Estimated by a model fitted to DFT

{"formula": "Fm-3m LaBi(100) on Fm-3m ThSe(100)", "xc": "ML-r²SCAN+rVV10", "ideal work of separation [J/m²]": 0.73}
{"formula": "Cu (111) [Fm3̄m] deposited on KHoS₂ (0001) [R3̄m]", "xc": "ML-r²SCAN+rVV10", "remark": "this method failed a lab check: work of separation", "ideal work of separation [J/m²]": 0.34}
{"formula": "Pt (100) [Fm3̄m] deposited on KInTe₂ (110) [I4/mcm]", "xc": "ML-r²SCAN+rVV10", "remark": "this method failed a lab check: work of separation", "ideal work of separation [J/m²]": 2.34}
{"formula": "Pd₇Se₄ (100) [P2₁2₁2] deposited on ZnGa₂S₄ (100) [I4̄]", "xc": "ML-r²SCAN+rVV10", "remark": "this method failed a lab check: work of separation", "ideal work of separation [J/m²]": 1.23}
{"formula": "Fm-3m SrS(100) on F-43m DyNiSb(110)", "xc": "ML-r²SCAN+rVV10", "ideal work of separation [J/m²]": 0.84}
{"formula": "CuAl₂ (110) [I4/mcm] deposited on Mo₅Si₃ (110) [I4/mcm]", "xc": "ML-r²SCAN+rVV10", "ideal work of separation [J/m²]": 3.3}
{"formula": "WC (101̄0) [P6̄m2] deposited on TiO (001) [C2/m]", "xc": "ML-r²SCAN+rVV10", "ideal work of separation [J/m²]": 4.03}
{"formula": "CaNb₂O₄ (100) [Pbcm] deposited on ZnSe (110) [F4̄3m]", "xc": "ML-r²SCAN+rVV10", "ideal work of separation [J/m²]": 0.84}